# Neural-network predictions for known or invented materials (not first-principles results)

With ML-r2SCAN meta-GGA, we obtain for La<sub>2</sub>Zn<sub>2</sub>Al<sub>3</sub> in #12 a reflectance R(λ<sub>dip</sub>) of 57.8 %.

Calculations on C<sub>5</sub>H<sub>12</sub>ClNO in #11 with ML-r²SCAN+rVV10 shifted to the HSE06 gap yield an absorption threshold for vertical transitions at α = 1 μm⁻¹ of 7.22 eV.

Calculations on LaBr<sub>2</sub>F in #160 with ML-HSE06 hybrid DFT yield an estimated direct gap E<sub>g</sub>^dir of 5.14 eV.

With ML-r2SCAN meta-GGA, we obtain for K2LuWO4(PO4) in P21/m an energy offset of the second conduction band from the first of 0.01 eV.